Surrogate-model predictions

formula, method, remark, work of separation [J/m²]
I41md NbP(001) on Pm-3m CsAu(110), ML-r²SCAN+rVV10, this method failed a lab check: work of separation, 1.41
Pm-3m CsBr(100) on F-43m InP(110), ML-r²SCAN+rVV10, -, 0.45
WSi2(001) on LuVO4(110), ML-r²SCAN+rVV10, this method failed a lab check: work of separation, 1.54
Th3P4(110) on RbO(001), ML-r²SCAN+rVV10, -, 0.31
LiPb(10-11) on LaMg3(100), ML-r²SCAN+rVV10, -, 1.6
P6/mmm MgB2(10-10) on P63/mmc InSe(0001), ML-r²SCAN+rVV10, this method failed a lab check: work of separation, 1.02
Cmcm ZrGe2(010) on P-3m1 Ge2Sb2Te5(0001), ML-r²SCAN+rVV10, this method failed a lab check: work of separation, 1.23
P63/mmc Mg(10-11) on Ibam V6Si5(010), ML-r²SCAN+rVV10, -, 2.27
SrH2(100) on CaMoO4(001), ML-r²SCAN+rVV10, -, 0.93
C2/m Ca3V2O8(201) on I-42m Cu2HgGeS4(103), ML-r²SCAN+rVV10, -, 0.77
Cu3Ge(001) on LuRh2(100), ML-r²SCAN+rVV10, -, 3.11
La2O2S(0001) on LiI(100), ML-r²SCAN+rVV10, -, 0.55
I41md NbP(101) on P42/mnm ZnF2(110), ML-r²SCAN+rVV10, this method failed a lab check: work of separation, 0.82
Pm-3m MgAg(110) on P4/nmm SrHCl(001), ML-r²SCAN+rVV10, this method failed a lab check: work of separation, 0.28
TaO2(100) on TbZn(110), ML-r²SCAN+rVV10, -, 2.09
P63/mmc RhTe(10-10) on Cmc21 ZrGeTe4(010), ML-r²SCAN+rVV10, this method failed a lab check: work of separation, 0.48